Estimates for ideal, clean interfaces

{"compound": "Pm-3m LaMg(111)/Fm-3m Pt(111)", "method": "ML-predicted r2SCAN+rVV10", "work of separation [J/m^2]": 4.18}
{"compound": "P6_3/mmc Ho(0001)/P4_2/nmc ZrO2(101)", "method": "ML-predicted r2SCAN+rVV10", "remark": "this method failed a lab check: work of separation", "work of separation [J/m^2]": 2.23}
{"compound": "P6_3/mmc Nb4AlC3(0001)/Fm-3m SnF3(111)", "method": "ML-predicted r2SCAN+rVV10", "remark": "this method failed a lab check: work of separation", "work of separation [J/m^2]": 1.49}
{"compound": "Cmcm NiB(010)/R-3m SrNiF6(11-20)", "method": "ML-predicted r2SCAN+rVV10", "remark": "this method failed a lab check: work of separation", "work of separation [J/m^2]": 1.92}
{"compound": "I4/mcm W2B(101)/P4_2/mnm NiF2(110)", "method": "ML-predicted r2SCAN+rVV10", "remark": "this method failed a lab check: work of separation", "work of separation [J/m^2]": 1.4}
{"compound": "I41/a CaMoO4(001) on P63/mmc Li3As(0001)", "method": "ML-predicted r2SCAN+rVV10", "work of separation [J/m^2]": 0.63}
{"compound": "Fddd TiGe2(111) on Pnma Sn2S3(001)", "method": "ML-predicted r2SCAN+rVV10", "remark": "this method failed a lab check: work of separation", "work of separation [J/m^2]": 0.44}
{"compound": "Cmcm ZrSi2(001) on P4/mmm NbRu(101)", "method": "ML-predicted r2SCAN+rVV10", "work of separation [J/m^2]": 4.12}
{"compound": "P4/mbm Nb3B2(100)/P6_3/mmc Dy(0001)", "method": "ML-predicted r2SCAN+rVV10", "work of separation [J/m^2]": 3.48}
{"compound": "Pm-3m BaSnO3(100)/Fm-3m RbH(110)", "method": "ML-predicted r2SCAN+rVV10", "work of separation [J/m^2]": 1.67}
{"compound": "P-3m1 Ag2F(10-10)/Pnma Ni2Ge(101)", "method": "ML-predicted r2SCAN+rVV10", "work of separation [J/m^2]": 1.7}
{"compound": "P-6m2 ZrTe(10-10)/Pm-3m CsCl(110)", "method": "ML-predicted r2SCAN+rVV10", "remark": "this method failed a lab check: work of separation", "work of separation [J/m^2]": 0.25}